Estimates, from a fitted model

Columns: ML-estimated formation enthalpy [eV/atom]; ML-estimated highest phonon frequency [cm-1]
Gd5O3: -2.4 304
Mn2Ce: -0.13 266
LiSe2 [Pnnm]: -0.67 316
Hf2Bi3Te3I11: -0.67 189
Ga0.8842In0.0982Te [Fm-3m]: -0.48 236
MgH2WO5: -2.0 2480
S3Sb [I-4]: -0.22 427
K2NaLaCl6: -2.4 262
Cu3NdH5: -0.25 1370
NdV2: 0.08 272
AlF4: -3.3 678
Cu2TaHZn5: -0.11 643
LaZnPS: -1.5 334
Pr2Ge2O7: -2.9 838
LiSe: -1.0 362
La2Pt2O7: -2.2 662